Estimated by a model fitted to DFT

Q: What does ML-estimated r2SCAN+rVV10 give for Fm-3m MnO(100) on P-3m1 SrMg2N2(0001)?
A: The work of separation is 1.45 J/m².

Q: What does ML-estimated r2SCAN+rVV10 give for RuSb2(110) [Pnnm]/CuInTe2(110) [I-42d]?
A: The work of separation is 0.59 J/m².

Task: estimate the ML-estimated r2SCAN+rVV10 result for TmTl(100) [Pm-3m]/PdGe(011) [Pnma].
Answer: work of separation 3.06 J/m²

Task: estimate the ML-estimated r2SCAN+rVV10 result for C2/m Ni3Sn4(100) on Pm-3m NiAl(111).
Answer: work of separation 3.36 J/m²

Q: What does ML-estimated r2SCAN+rVV10 give for CuAu(001) [P4/mmm]/CuCl(110) [F-43m] (remark: this method failed a lab check: work of separation)?
A: The work of separation is 1.53 J/m².

Task: estimate the ML-estimated r2SCAN+rVV10 result for Cr2AlC(0001) [P63/mmc]/AlF3(10-14) [R-3c] (remark: this method failed a lab check: work of separation).
Answer: work of separation 0.96 J/m²

Q: What does ML-estimated r2SCAN+rVV10 give for Ti2AlN(0001) [P63/mmc]/HfIr3(100) [Pm-3m]?
A: The work of separation is 6.57 J/m².

Task: estimate the ML-estimated r2SCAN+rVV10 result for Ag(100) [Fm-3m]/Yb(111) [Fm-3m].
Answer: work of separation 2.1 J/m²

Q: What does ML-estimated r2SCAN+rVV10 give for SrCaGe(001) [Pnma]/GeO2(10-10) [P3121]?
A: The work of separation is 2.79 J/m².

Task: estimate the ML-estimated r2SCAN+rVV10 result for AuSn(10-10) [P63/mmc]/LaGa2(0001) [P6/mmm].
Answer: work of separation 2.34 J/m²

Q: What does ML-estimated r2SCAN+rVV10 give for Al(110) [Fm-3m]/Os(0001) [P63/mmc]?
A: The work of separation is 3.59 J/m².

Q: What does ML-estimated r2SCAN+rVV10 give for BaAg5(0001) [P6/mmm]/Ni(111) [Fm-3m]?
A: The work of separation is 2.53 J/m².

Q: What does ML-estimated r2SCAN+rVV10 give for LaPt2(111) [Fd-3m]/CaTi2O4(001) [Cmcm]?
A: The work of separation is 2.41 J/m².

Q: What does ML-estimated r2SCAN+rVV10 give for CoSn(20-21) [P6/mmm]/Ta2Ni(101) [I4/mcm]?
A: The work of separation is 4.16 J/m².

Task: estimate the ML-estimated r2SCAN+rVV10 result for P63/mmc NiSb(10-10) on P6/mmm ZrB2(11-20).
Answer: work of separation 2.08 J/m²

Q: What does ML-estimated r2SCAN+rVV10 give for IrO2(100) [P42/mnm]/ZnSnF6(01-12) [R-3] (remark: this method failed a lab check: work of separation)?
A: The work of separation is 1.27 J/m².

Q: What does ML-estimated r2SCAN+rVV10 give for CuPd(110) on LaAlO3(10−10) (rhombohedral perovskite structure) (remark: this method failed a lab check: a work of adhesion's change between two substrates)?
A: The work of separation is 1.15 J/m².

Q: What does ML-estimated r2SCAN+rVV10 give for HfGe2(010) [Cmcm]/Nb3Ge(100) [Pm-3n]?
A: The work of separation is 3.88 J/m².

Task: estimate the ML-estimated r2SCAN+rVV10 result for LuIr2(111) [Fd-3m]/TaC(100) [Fm-3m].
Answer: work of separation 3.27 J/m²

Task: estimate the ML-estimated r2SCAN+rVV10 result for Ta2C(01-11) [P-3m1]/Ni3Ge(100) [Pm-3m].
Answer: work of separation 5.02 J/m²

Task: estimate the ML-estimated r2SCAN+rVV10 result for Bi2Te2S(0001) [R-3m]/CaAgAs(10-10) [P-62m].
Answer: work of separation 0.73 J/m²

Task: estimate the ML-estimated r2SCAN+rVV10 result for Pb(111) on Pd-ended PdCoO2(0001) (delafossite structure) (remark: this method has passed no lab check, and failed one on pairs that react).
Answer: work of separation 3.32 J/m²

Task: estimate the ML-estimated r2SCAN+rVV10 result for ThRh3(100) [Pm-3m]/PbF4(001) [I4/mmm] (remark: this method failed a lab check: work of separation).
Answer: work of separation 7.02 J/m²

Task: estimate the ML-estimated r2SCAN+rVV10 result for Ge(110) [Fd-3m]/BaCu4S3(011) [Cmcm].
Answer: work of separation 1.13 J/m²

Q: What does ML-estimated r2SCAN+rVV10 give for NaInS2(10-14) [R-3m]/RbN3(112) [I4/mcm]?
A: The work of separation is 0.33 J/m².

Q: What does ML-estimated r2SCAN+rVV10 give for Pm-3m Ti3AlN(111) on Pm-3m TbHg(110)?
A: The work of separation is 2.92 J/m².

Q: What does ML-estimated r2SCAN+rVV10 give for Bi2OS2(001) [P4/nmm]/Sb2S3(101) [Pnma]?
A: The work of separation is 0.28 J/m².

Q: What does ML-estimated r2SCAN+rVV10 give for NbAs2(10-1) [C2/m]/In(001) [I4/mmm]?
A: The work of separation is 1.37 J/m².

Task: estimate the ML-estimated r2SCAN+rVV10 result for ScGe(001) [Cmcm]/PaAs(100) [Fm-3m].
Answer: work of separation 1.58 J/m²

Task: estimate the ML-estimated r2SCAN+rVV10 result for B-terminated AlB2(0001) (aluminium diboride structure) covered by Sr(001) (remark: this method has passed no lab check, and failed one on pairs that react).
Answer: work of separation 2.42 J/m²

Q: What does ML-estimated r2SCAN+rVV10 give for V2C(110) (ζ-Fe2N structure) covered by Pb(111) (remark: this method has passed no lab check, and failed one on pairs that react)?
A: The work of separation is 2.24 J/m².

Q: What does ML-estimated r2SCAN+rVV10 give for V6Si5(010) [Ibam]/Ta2C(01-11) [P-3m1]?
A: The work of separation is 4.17 J/m².